trigonal Ge$_{2}$Sb$_{2}$Te$_{5}$(0001)/cubic ThP(100)
functional: ML-r2SCAN+rVV10
remark: this method failed a lab check
work of separation per unit area: 0.87 J m⁻²

Ni$_{3}$PdSi$_{4}$ (P2$_{1}$/m, #11), (001) face
functional: ML-r²SCAN
surface energy: 1.71 J m⁻²

amorphous Ga32Sb15Te35Se18
functional: ML-r2SCAN+D3
remark: a learned potential made the glass
form. energy: -0.31 eV per atom

Cu$_{2}$FNbO$_{9}$P$_{2}$ (P2$_{1}$, #4), (100) face
functional: ML-r²SCAN
ionization energy: 7.78 eV

Fm-3m Ir(111) on P63/mmc OsAs(10-11), fit 4
functional: ML-r2SCAN+rVV10
remark: this method failed a lab check
work of separation per unit area: 3.77 J m⁻²

Hg0.25Zn0.75S0.5625Se0.4375/Al0.9375Ga0.0625As on GaAs(110)
functional: ML-HSE06 + spin-orbit coupling
remark: this method failed a lab check
barrier height for holes going from Hg$_{0.25}$Zn$_{0.75}$S$_{0.5625}$Se$_{0.4375}$ to Al$_{0.9375}$Ga$_{0.0625}$As: -0.56 eV

HgMg$_{2}$Te$_{5}$Zn$_{2}$ (I$\bar{4}$m2, #119), (1110) face
functional: an ML model of the study of adsorption in HSE06+D4 (starting from r2SCAN+rVV10's structures)
ΔE$_{ads}$ of O (HSE06-D4): 0.87 eV

Ba$_{4}$NbO$_{12}$RbTiV (R3m, #160)
functional: ML-r²SCAN
static k value: 19.2